ML-r2SCAN+rVV10 gives Ba9 Bi2 Te6 [Cmcm] a CBM effective mass of 0.45 m_e.

ML-r2SCAN predicts that the a-SiO2/a-HfO2 heterostructure with a ternary oxide interlayer of 75 cation% Ca and 25 cation% Ce (remark: a learned potential made the glass; this method failed a lab check; the HfO2 is largely crystalline) has a threshold voltage shift ΔVth of -0.752 V.

ML-r2SCAN gives Ac1 Ga1 O6 Sr1 Ti1(001) surface [P4/nmm] an E_surf of 1.30 J/m2.

ML-r2SCAN+rVV10 predicts that Li1 Sb1 Sr2 Te1 [P63/mmc] has a K0 of 36.2 GPa.